These calculated values have been blurred a little, so none is exact

{"formula": "3C-SiC", "sg": "F-43m", "case": "N on C's site next to a vacancy of C", "xc": "approximate HSE06", "E_bind (positive means attraction) for neutral pair from neutral constituents [eV]": 0.44}
{"formula": "monoclinic hafnium oxide", "case": "niobium–sulfur defect pair (Nb_Hf–S_O)", "xc": "approximate HSE06", "remark": "a level of Nb_Hf–S_O may be missing", "E_bind (positive means attraction) for Nb_Hf⁺ + S_O²⁺ -> (Nb_Hf–S_O)³⁺ [eV]": -0.62}
{"formula": "α-alumina", "case": "chlorine–silicon defect pair (Cl_O–Si_Al)", "xc": "approximate HSE06", "(2+/0) defect level above the top of the valence band [eV]": 6.48}
{"formula": "HfZrO4", "sg": "Pc", "case": "C on O's site next to Ta on Hf's site, an ordered alloy", "xc": "approximate HSE06", "remark": "some electrons of C_O–Ta_Hf(-5) may be the host's own", "(3-/5-) defect level above the top of the valence band [eV]": 5.42}
{"formula": "monoclinic zirconia", "case": "lanthanum–nitrogen defect pair (La_Zr–N_O)", "xc": "approximate HSE06", "remark": "the host may rearrange around La_Zr–N_O(+5); La_Zr–N_O(+5) may not be converged; the host may rearrange around La_Zr–N_O(+4)", "(5+/4+) defect level above the top of the valence band [eV]": 1.42}
{"formula": "alpha-quartz silica", "sg": "No. 154", "case": "carbon–zirconium defect pair (C_O–Zr_Si)", "xc": "approximate HSE06", "remark": "C_O–Zr_Si(-1) has rearranged away from the named sites; C_O–Zr_Si(-2) has rearranged away from the named sites", "(-/2-) defect level above the top of the valence band [eV]": 4.75}
{"formula": "α-gallium nitride", "case": "iron–sulfur defect pair (Fe_Ga–S_N)", "xc": "approximate HSE06", "E_bind (positive means attraction) for Fe_Ga⁰ + S_N⁺ -> (Fe_Ga–S_N)⁺ [eV]": 0.41}